Rough figures, taken from calculations and perturbed at random

When a defect pair of a titanium substitutional on hafnium and a silicon substitutional on hafnium (TiHf–SiHf) in ferroelectric orthorhombic hafnia is calculated with approximate HSE06 hybrid DFT, the (2-/3-) charge transition level above the VBM is 5.32 eV.